Estimates, from a fitted model

For each compound: ML-estimated elastic constant C11 [GPa]; ML-estimated polycrystalline bulk modulus [GPa]; ML-estimated atomic volume [Å³]
TaVW: 338 243 16.01
ErMn4Al8: 232 106 15.26
Ta0.13W0.87: 496 294 16.05
Mo3Sb5.09Te1.91: 179 108 22.5
tetragonal CaBrI (P4/nmm, #129): 38.4 15.1 36.5
cubic CdRhO4 (F-43m, #216): 218 149 12.10
Zn2Sn: 81 57 20.9
Sn3Te: 73 43.9 29.2
PbMg0.88Nb0.12O3: 221 134 12.32
Zr2Zn2B3N7: 286 164 10.62
Pd2GeO4: 241 167 11.50
NdCo10W2: 255 181 12.95
FeAlCu2: 152 131 12.45
HoVO3.95S0.05: 251 139 13.14
Zn3Co0.05Al1.95Si3O12: 298 183 9.51
Mg2MnSb4Pb6O20: 158 107 13.16
Ag3Sb7 (Im-3m): 92 60 25.4
F: 6.3 4.01 15.15
Ni0.9Ge0.1: 304 191 11.10
Sr0.05Pb0.95O1.968: 167 140 13.91
MgNiSeS: 104 64 17.57
Rb2PtBr6: 20.5 13.9 31.6
KErI4: 25.9 12.1 42.5
cubic KAu (Pm-3m, #221): 35.9 20.8 30.2